{"formula": "V5Rh6Ga", "sg": "P-31m", "xc": "ML-r2SCAN meta-GGA", "bulk modulus B [GPa]": 228}
{"formula": "calcium yttrium tungsten oxide Ca2YWO6", "sg": "C2/m, monoclinic", "xc": "ML-r²SCAN+U", "remark": "without LO-TO splitting", "highest-frequency Γ mode without LO–TO splitting [cm-1]": 800}
{"formula": "GeIr2O6", "sg": "C2/m", "xc": "ML-HSE06 hybrid DFT", "estimated VBM–CBM gap [eV]": 0.44}
{"formula": "Si0.40625Ge0.59375/ZnSe interface grown on Si0.75Ge0.25(001)", "xc": "ML-HSE06+SOC", "remark": "this method failed a lab check", "barrier height for electrons going from the first layer to the second layer [eV]": 0.04}
{"formula": "Sc4Cu2AsIr", "sg": "P-62m", "xc": "ML-DFT (PBEsol)", "bulk modulus B [GPa]": 109}
{"formula": "monolayer MoTe2 in contact with ZrTe2", "xc": "ML-r²SCAN+rVV10 with HSE06 band edges", "remark": "this method failed a lab check", "Schottky barrier Φ_n [eV]": 1.17}
{"formula": "EuHfO3Cl", "sg": "C2/m, monoclinic", "xc": "ML-r²SCAN+U", "electron effective mass m* [mₑ]": 13.4}
{"formula": "V-W-Mo compound V3W2Mo", "sg": "P-3m1, trigonal", "case": "(0001) surface plane", "xc": "ML-RPBE", "adsorption energy of CO calculated with the RPBE functional [eV]": -2.22}
{"formula": "a-Si0.8Ta0.2O2.1", "xc": "ML-r2SCAN meta-GGA", "remark": "a learned potential made the glass", "static k value": 5.39}
{"formula": "SrCO3", "sg": "P21/c", "case": "(100) surface, from the bulk band edges", "xc": "ML-HSE06 hybrid DFT", "ionization potential (IP) [eV]": 7.21}
{"formula": "Sb2Sn3P6", "sg": "P3m1", "xc": "ML-r²SCAN+rVV10", "remark": "without LO-TO splitting", "highest-frequency Γ mode without LO–TO splitting [cm-1]": 355}
{"formula": "potassium calcium tin selenide K3Ca2SnSe6", "sg": "C2/m, monoclinic", "xc": "ML-HSE06 hybrid DFT", "estimated VBM–CBM gap [eV]": 0.00}
{"formula": "Ba4Nb7In3SnN18", "sg": "P1, triclinic", "xc": "ML-r2SCAN meta-GGA", "enthalpy of formation [eV per atom]": -0.92}
{"formula": "hexagonal Ta2AlC(0001) on top of orthorhombic GdAlO3(100)", "xc": "ML-r²SCAN+rVV10", "remark": "this method failed a lab check", "ideal work of separation [J/m2]": 2.22}
{"formula": "monolayer Bi2Te3 in contact with Sn(101)", "xc": "ML-r²SCAN+rVV10", "unrelaxed work of separation W_sep [J/m2]": 0.41}
{"formula": "amorphous SiO2–HfO2 dielectric stack incorporating a layer of W–Zr–O with cation fractions of 75% W and 25% Zr", "xc": "ML-r2SCAN meta-GGA", "remark": "a learned potential made the glass; this method failed a lab check; the HfO2 is largely crystalline", "change in threshold voltage [V]": -0.177}
{"formula": "K3Sr6Te6As17", "sg": "Pmn2_1, orthorhombic", "case": "Sr_{i} diffusion, ion charge: 3, path: the easiest", "xc": "ML-r²SCAN on a learned potential's paths", "migration barrier [eV]": 0.74}
{"formula": "amorphous ZrO2/largely disordered Hf3Sc interface", "xc": "ML-r2SCAN meta-GGA", "remark": "a learned potential made the glass; this method failed a lab check", "effective metal work function [eV]": 3.56}
{"formula": "a-Si0.85Ta0.15O2.075", "xc": "ML-r2SCAN meta-GGA", "remark": "a learned potential made the glass", "formation energy per atom [eV per atom]": -2.93}
{"formula": "bismuth yttrium oxide BiYO3", "sg": "R3c, rhombohedral", "case": "N_{O} center", "xc": "ML-r²SCAN with HSE06 band edges", "remark": "further charges may be stable", "(+1/0) charge transition level above the VBM [eV]": 1.17}
{"formula": "KAlPtSi2", "sg": "I-4m2", "case": "(001) surface", "xc": "ML-r2SCAN meta-GGA", "work function φ [eV]": 1.60}
{"formula": "GaAs0.5Sb0.5/InAs interface grown on GaSb(001)", "xc": "ML-HSE06+SOC", "remark": "this method failed a lab check", "barrier height for electrons going from the first layer to the second layer [eV]": -0.44}
{"formula": "Ru2As3P", "sg": "Pm, monoclinic", "case": "(111) surface plane, from the bulk band edges", "xc": "ML-r2SCAN meta-GGA", "ionization potential (IP) [eV]": 5.08}
{"formula": "barium strontium tin oxide BaSr2SnO5", "sg": "Immm, orthorhombic", "xc": "ML-r2SCAN meta-GGA", "bulk modulus B [GPa]": 109}
{"formula": "mercury cadmium zinc sulfide Hg2CdZnS4", "sg": "P1, triclinic", "case": "(1-10) surface plane", "xc": "ML-r2SCAN meta-GGA", "specific surface energy [J/m2]": 0.34}
{"formula": "silver magnesium aluminum telluride AgMg2AlTe4", "sg": "I-42m, tetragonal", "case": "(101) surface plane, from the bulk band edges", "xc": "ML-r²SCAN+rVV10", "ionization potential (IP) [eV]": 5.70}
{"formula": "beryllium tantalum nitride Be2TaN3", "sg": "Cmc2_1, orthorhombic", "xc": "ML-r2SCAN meta-GGA", "hole effective mass [mₑ]": 1.13}
{"formula": "Cs4TeO5", "sg": "I4, tetragonal", "xc": "ML-r2SCAN meta-GGA", "electron effective mass m* [mₑ]": 0.55}
{"formula": "lithium rhenium sulfide Li5ReS6", "sg": "C2/m, monoclinic", "case": "v_{Li} center, under the most favorable growth conditions for the defect", "xc": "ML-r²SCAN with HSE06 band edges", "remark": "further charges may be stable", "E_form (E_F at midgap) [eV]": 0.81}
{"formula": "film of cubic TmAu(110) on tetragonal PbF4(001)", "xc": "ML-r²SCAN+rVV10 with HSE06 band edges", "remark": "this method failed a lab check; 4f levels left out", "Schottky barrier Φ_n [eV]": -0.07}
{"formula": "R-3m RbTmS2(10-14) on F-43m GaAs(110)", "xc": "ML-r²SCAN+rVV10 with HSE06 band edges", "remark": "4f levels left out", "barrier height for holes going from the film to the substrate [eV]": -1.24}
{"formula": "KCa24Sb6I29", "sg": "C2/m", "case": "(201) surface", "xc": "ML-r2SCAN meta-GGA", "specific surface energy [J/m2]": 0.22}